Predictions of a model fitted to DFT for known or invented materials (not simulated directly):

ML-r²SCAN+rVV10 run on P₄Si₃ (#215), at 300 K finished: wavenumber below which vibrational modes carry 50% of the heat current = 100 cm^-1
ML-r2SCAN meta-GGA run on Co₃Pt₃Sb₄ (#220), at 300 K finished: wavenumber below which vibrational modes carry 50% of the heat current = 34.1 cm^-1
ML-r2SCAN meta-GGA run on MoO₆Te (#148), at 300 K finished: wavenumber below which vibrational modes carry 50% of the heat current = 103 cm^-1
ML-r2SCAN meta-GGA run on AgAlSTe (#24), at 300 K finished: wavenumber below which vibrational modes carry 50% of the heat current = 30.6 cm^-1
ML-r2SCAN meta-GGA run on Be₃CaO₄ (#65), at 300 K finished: wavenumber below which vibrational modes carry 50% of the heat current = 145 cm^-1
ML-r²SCAN+rVV10 run on AsLaZn (#217), at 300 K finished: wavenumber below which vibrational modes carry 50% of the heat current = 53.5 cm^-1
ML-r²SCAN+U+rVV10 run on Br₂ClCsZn (#2), at 300 K finished: wavenumber below which vibrational modes carry 50% of the heat current = 22.4 cm^-1
ML-r2SCAN meta-GGA run on Al₈S₄₈Sc₃Y₂₁ (#157), at 300 K finished: wavenumber below which vibrational modes carry 50% of the heat current = 39.5 cm^-1
ML-r²SCAN+rVV10 run on BaCdTe₂ (#115), at 300 K finished: wavenumber below which vibrational modes carry 50% of the heat current = 32.3 cm^-1
ML-r²SCAN+rVV10 run on AlInTe₄Zn (#141), at 300 K finished: wavenumber below which vibrational modes carry 50% of the heat current = 29.5 cm^-1
ML-r2SCAN meta-GGA run on La₃SbSe₃ (#161), at 300 K finished: wavenumber below which vibrational modes carry 50% of the heat current = 48.8 cm^-1
ML-r²SCAN+rVV10 run on BaGeMgSe₃ (#62), at 300 K finished: wavenumber below which vibrational modes carry 50% of the heat current = 37.2 cm^-1